Rough figures, taken from calculations and perturbed at random.

The value we adopt for the approximate r2SCAN GB segregation energy at the energetically preferred site of the Ru host with Hf solute at T = 550 K is -0.70 eV.
Checked the approximate r2SCAN lowest energy found at a separation of 4.16 Å relative to the nearest-neighbor pair (charge state +3) for the vacancy–Si complex (V_O–Si_Sc) in cubic Sc2O3 and got about 1.44 eV.
If approximate LDA (VASP, mesh ang: 32) is used for Co Σ11(113) GB + H (interstitial, site 1), the resulting ΔE_seg per defect is about 0.18 eV.
Note that the approximate r2SCAN+rVV10 with HSE06 band edges conduction band offset ΔEc (positive if lower in Cs2P3) for cubic BaTe (100) deposited on orthorhombic Cs2P3 (100) is about -0.1 eV.
As for diffusion of interstitial As in monoclinic HfO2 (P21/c, -1 charge state), the migration energy for two-dimensional diffusion in the (1 0 0) plane with approximate HSE06 comes out at about 1.54 eV.
Checked the approximate HSE06 Eb for neutral pair from neutral constituents (isolated defects minus complex) for the F–Nb complex (F_i–Nb_Hf) in baddeleyite-type HfO2 (remark: Nb_Hf–F_i can rearrange into a lower defect; the host may rearrange around F_i(0); F_i can rearrange into a lower defect) and got about 2.81 eV.
